Surrogate-model predictions

## film of AuZn(100) (Pm-3m) on AgScO2(01-12) (R-3m)
ML-r²SCAN+rVV10 results
remark: this method failed a lab check: work of separation
ideal work of separation (W_sep): 1.5 J m-2

## film of TiRe(110) (Pm-3m) on Ti2InN(0001) (P63/mmc)
ML-r²SCAN+rVV10 results
ideal work of separation (W_sep): 5.2 J m-2

## film of PbSb2O6(10-11) (P-31m) on BaSiO3(001) (P212121)
ML-r²SCAN+rVV10 results
ideal work of separation (W_sep): 1 J m-2

## film of Ta2C(10-10) (P-3m1) on BaGeO3(001) (P212121)
ML-r²SCAN+rVV10 results
remark: this method failed a lab check: work of separation
ideal work of separation (W_sep): 1.5 J m-2